amorphous B39Co21Fe32Hf8 by ML-r2SCAN (remark: a learned potential made the glass; the modulus is about 15% above a fully relaxed glass's) → tensile modulus 212 GPa